A fitted model's guesses:

compound & functional & remark & estimated Tauc gap [eV] \\
\hline
amorphous Zr55Hf26Y19 oxide & ML-r2SCAN with HSE06's shift & a learned potential made the glass; this method failed a lab check & 5.2 \\